# Estimates from a network trained on simulations for real and hypothetical materials (not calculations)

compound & space group & method & remark & highest phonon wavenumber at q = 0 (without LO–TO splitting) [cm-1] \\
\hline
Ta2O5 & Pbam & ML-r²SCAN & without LO-TO splitting & 941 \\